The (110) face of cubic TiCu3Se4 (P-43m, No. 215) was studied in ML-r²SCAN, where its surface energy equals 0.49 J/m².

the interface between Sc3In and AlAs(001) was studied in ML-r²SCAN, where its interfacial energy equals -0.77 J/m².

tetragonal Au32Rh3Zn21Sc2Mg8S14 (P-42m, No. 111) was studied in ML-r²SCAN, where its shear modulus of elasticity equals 28.4 GPa.

cubic InBa2SbCl6 (Fm-3m, No. 225) was studied in ML-rev-vdW-DF2, where its heat of formation equals -1.77 eV per atom.